Estimates for ideal, clean interfaces

P-31c Ti6O(0001) on Pnma BaI2(001) / ML-estimated r2SCAN+rVV10 (remark: this method failed a lab check: work of separation) / work of separation: 1 J/m^2
δ-Ni2Si (100) covered by tetragonal Mo5Ge3 (110) / ML-estimated r2SCAN+rVV10 / work of separation: 4 J/m^2
Ca (001)–MgF2 (100) interface / ML-estimated r2SCAN+rVV10 (remark: this method failed a lab check: a work of adhesion's change between two substrates) / work of separation: 0.5 J/m^2
TiAl (101)–MgF2 (100) interface / ML-estimated r2SCAN+rVV10 (remark: this method failed a lab check: a work of adhesion's change between two substrates) / work of separation: 0.5 J/m^2
Pm-3m AuZn(111) on P63mc MoN(10-11) / ML-estimated r2SCAN+rVV10 / work of separation: 2.4 J/m^2
Im-3m W(110) on P63/mmc ZrNi3(10-11) / ML-estimated r2SCAN+rVV10 / work of separation: 5.2 J/m^2
AgMg (110)–SnO2 (100) interface / ML-estimated r2SCAN+rVV10 (remark: this method failed a lab check: a work of adhesion's change between two substrates) / work of separation: 1.8 J/m^2
tetragonal Co2B (110) covered by hexagonal Ru (0001) / ML-estimated r2SCAN+rVV10 / work of separation: 4.9 J/m^2
cubic BaZrO3 (110) covered by L12 ThRh3 (100) / ML-estimated r2SCAN+rVV10 (remark: this method failed a lab check: work of separation) / work of separation: 1.6 J/m^2
tetragonal TiGa3 (001) covered by fcc Pt (100) / ML-estimated r2SCAN+rVV10 / work of separation: 4.9 J/m^2
tetragonal YPO4 (110) covered by WC-type ZrTe (10-11) / ML-estimated r2SCAN+rVV10 (remark: this method failed a lab check: work of separation) / work of separation: 1.1 J/m^2
PbFCl-type LaSF (001) covered by A15 Cr3Si (100) / ML-estimated r2SCAN+rVV10 (remark: this method failed a lab check: work of separation) / work of separation: 1.5 J/m^2